ML estimates for possibly hypothetical materials (not simulated directly).

| formula | space group | case | theory | remark | ionization potential [eV] |
|---|---|---|---|---|---|
| TbWO4F (010) surface | P2_1/c | from the bulk band edges | ML-HSE06 | 4f levels left out | 9.6 |
| barium monofluorophosphate (302) surface | P2_1/c | from the bulk band edges | ML-r2SCAN | - | 7.2 |
| sodium dineptunate (001) surface | P2_1/c | from the bulk band edges | ML-r2SCAN | - | 5.0 |
| defect chalcopyrite zinc indium telluride (123) surface | - | from the bulk band edges | ML-r²SCAN+rVV10 | - | 5.6 |
| C30H24N4 | P-1 | (01-1) surface, from the bulk band edges | ML-r2SCAN | - | 5.2 |
| RbNbSeS | P63mc | (10-11) surface, from the bulk band edges | ML-r²SCAN+rVV10 | - | 2.9 |
| γ-lithium phosphate (101) surface | - | from the bulk band edges | ML-HSE06 | - | 7.2 |
| Al2AgAs6O18 (010) surface | P-1 | from the bulk band edges | ML-r2SCAN | - | 8.1 |
| Ba2ZrTe2S2 (210) surface | I4/mmm | from the bulk band edges | ML-r²SCAN+rVV10 | - | 4.8 |
| InGaP9N17 (110) surface | Amm2 | from the bulk band edges | ML-HSE06 | - | 7.3 |
| Ba4La3Zr3BiTe13 | C2 | (001) surface, from the bulk band edges | ML-HSE06 | - | 4.3 |
| InLa3As4 | P-43m | (210) surface, from the bulk band edges | ML-HSE06 | - | 4.0 |
| Cs4Fe2O5 (011) surface | P2_1/c | from the bulk band edges | ML-HSE06 | - | 3.5 |
| TlTbS2 (0001) surface | R-3m | from the bulk band edges | ML-HSE06 | 4f levels left out | 4.2 |
| C18H17N3O (001) surface | P2_1 | from the bulk band edges | ML-HSE06 | - | 5.7 |
| Ag2SnTe2S (100) surface | Cmc2_1 | from the bulk band edges | ML-HSE06 | - | 5.3 |
| Ba3Nb2O8 | R-3m | (10-11) surface, from the bulk band edges | ML-HSE06 | - | 5.7 |
| lithium zinc niobate (001) surface | P4_322 | from the bulk band edges | ML-HSE06 | - | 7.8 |
| Mg2MoO4 | Fddd | (111) surface, from the bulk band edges | ML-HSE06 | - | 4.3 |
| CoHf(AcO3)2 (10-14) surface | R-3 | from the bulk band edges | ML-HSE06 | - | 6.0 |
| Ca2Co3S8 (01-1) surface | P-1 | from the bulk band edges | ML-r²SCAN+U | - | 5.2 |
| CPO2NF2 (201) surface | Cm | from the bulk band edges | ML-HSE06 | - | 9.6 |
| scandium fluoride (011) surface | P1 | from the bulk band edges | ML-HSE06 | - | 12.1 |
| BaTi4(PO4)6 | R-3 | (01-18) surface, from the bulk band edges | ML-r2SCAN | - | 8.2 |